Machine-learning estimates, not calculations

| Compound | Space group | Case | Functional | Migration barrier [eV] |
|---|---|---|---|---|
| wurtzite zinc oxide | - | nitrogen interstitial migration, charge state -3 | ML-r2SCAN meta-GGA | 1.65 |
| SiC | P63mc | In migration by the vacancy mechanism, 4H, on Si's site, paired with a vacancy of Si, charge -2 | surrogate HSE06 hybrid DFT | 3.73 |
| ZnS | F-43m | Co migration by the interstitial mechanism, zinc-blende, charge +2 | ML-estimated HSE06 hybrid DFT | 0.55 |
| rhombohedral lanthanum aluminate | - | chromium interstitial migration, charge state +3 | estimated HSE06 hybrid DFT | 1.89 |
| rock salt magnesium oxide | - | nitrogen interstitial migration, charge state +3 | ML-estimated HSE06 hybrid DFT | 1.43 |
| zinc blende boron arsenide | - | migration of the C_B–v_B pair, charge state -2 | ML-predicted r2SCAN meta-GGA | 3.45 |
| corundum alumina | - | cobalt interstitial migration, charge state 0 | surrogate r2SCAN meta-GGA | 1.75 |
| GaP | F-43m | Br migration by the interstitial mechanism, zinc-blende, charge -1 | ML-estimated r2SCAN meta-GGA | 0.98 |
| CoSi2 | Fm-3m | Zn migration by the vacancy mechanism, fluorite-type, on Si's site, paired with a vacancy of Si | ML-predicted r2SCAN meta-GGA | 1.87 |
| ordered zinc blende As₂GaIn | - | silicon interstitial migration, charge state 0 | ML-estimated r2SCAN meta-GGA | 0.54 |
| monoclinic zirconia | - | boron interstitial migration, charge state -1 | estimated r2SCAN meta-GGA | 1.67 |
| ZnSe | F-43m | Mo migration by the interstitial mechanism, zinc-blende, charge 0 | ML-r2SCAN meta-GGA | 0.94 |
| BN | P63/mmc | Co migration by the interstitial mechanism, hexagonal, charge 0 | estimated HSE06 hybrid DFT | 0.12 |
| β-silicon nitride | - | antimony interstitial migration, charge state -1 | estimated r2SCAN meta-GGA | 0.31 |
| bixbyite yttrium oxide | - | migration of the W_Y–v_Y pair, charge state -2 | ML-predicted r2SCAN meta-GGA | 3.14 |
| garnet YAG | - | cobalt interstitial migration, charge state +1 | surrogate HSE06 hybrid DFT | 0.73 |
| bulk 2H-molybdenum disulfide | - | tungsten interstitial migration, charge state +1 | estimated r2SCAN meta-GGA | 1.29 |
| Ge | Fd-3m | Br migration by the interstitial mechanism, diamond-cubic, charge +3 | estimated HSE06 hybrid DFT | 1.83 |
| wurtzite aluminum nitride | - | migration of the P_N–v_N pair, charge state +3 | surrogate HSE06 hybrid DFT | 3.1 |
| orthorhombic yttrium fluoride | - | antimony interstitial migration, charge state -1 | estimated r2SCAN meta-GGA | 0.57 |
| C54 titanium disilicide | - | migration of the Ni_Si–v_Si pair | ML-predicted r2SCAN meta-GGA | 1.15 |
| ZrSiO4 | I41/amd | Ni migration by the interstitial mechanism, zircon-type, charge +1 | ML-predicted HSE06 hybrid DFT | 0.39 |
| rock salt tantalum carbide | - | migration of the Pd_C–v_C pair | ML-estimated r2SCAN meta-GGA | 3.94 |
| BeO | P63mc | La migration by the interstitial mechanism, wurtzite, charge +3 | estimated r2SCAN meta-GGA | 2.59 |
| β-gallium oxide | - | boron interstitial migration, charge state -1 | estimated HSE06 hybrid DFT | 1.6 |
| polar orthorhombic hafnium oxide | - | migration of the Re_Hf–v_Hf pair, charge state -1 | surrogate r2SCAN meta-GGA | 3.02 |
| zinc blende aluminum arsenide | - | ruthenium interstitial migration, charge state +4 | surrogate r2SCAN meta-GGA | 2.09 |
| diamond-cubic carbon | - | vacancy-mediated vanadium diffusion on the carbon sublattice, charge state 0 | ML-predicted HSE06 hybrid DFT | 7.54 |
| TaN | P-6m2 | Zn migration by the vacancy mechanism, WC-type, on N's site, paired with a vacancy of N | ML-estimated r2SCAN meta-GGA | 4.69 |
| bixbyite indium oxide | - | tungsten interstitial migration, charge state +6 | ML-predicted r2SCAN meta-GGA | 1.8 |
| zinc blende cadmium telluride | - | migration of the Ba_Cd–v_Cd pair, charge state -2 | surrogate HSE06 hybrid DFT | 1.63 |
| zinc blende ZnTe | - | iodine interstitial migration, charge state -1 | surrogate r2SCAN meta-GGA | 0.97 |